Estimated by a model fitted to DFT

We ran ML-HSE06 on Mg on the Zr site next to P on the O site in baddeleyite (O2Zr) (remark: shallow levels aren't counted) and found that its transition level above valence band (+7/+5) is 0.64 eV.
When vanadium on the Si site next to the K interstitial in 4H-CSi is calculated with ML-HSE06 (remark: shallow levels aren't counted), the transition level above valence band (+1/0) is 1.46 eV.
When I migration by the interstitial mechanism in Y2O3 (space group Ia-3) (bixbyite, charge +3) is calculated with ML-HSE06, the migration barrier is 1.98 eV.
When Al on the Ge site next to B on the Ge site in argutite (GeO2) is calculated with ML-estimated HSE06 (remark: shallow levels aren't counted), the transition level below conduction band (0/-1) is 2.8 eV.
When P on the Zn site next to the H interstitial in wurtzite OZn is calculated with ML-estimated HSE06, the binding energy (positive if they attract) (between neutral defects) is 0.23 eV.
We ran ML-HSE06 on La on the Hf site next to the O self-interstitial in monoclinic HfO2 (space group P21/c, No. 14) and found that its binding energy (positive if they attract) (between neutral defects) is 1.09 eV.
We ran ML-estimated r2SCAN on interstitial Pd diffusion in cubic calcium fluoride CaF2 (space group Fm-3m, No. 225) (fluorite-type, q = 0) and found that its migration barrier is 0.8 eV.
We ran ML-HSE06 on Si on C's site next to Sn on C's site in C (space group Fd-3m) (remark: shallow levels aren't counted) and found that its transition level above valence band (+1/0) is 1.18 eV.